ML estimates (not calculations)

We ran ML-r²SCAN with HSE06's shift on glassy Se62Te34Ge4 (remark: a learned potential made the glass; this method failed a lab check) and found that its predicted E_Tauc is 0.88 eV.